| compound | space group | functional | formation energy [eV atom⁻¹] |
|---|---|---|---|
| tetragonal RuTaP₆ | P4/mmm | ML-r2SCAN | -0.41 |
| tetragonal SnHo₅Te₄ | I4/m | ML-r2SCAN+rVV10 | -1.45 |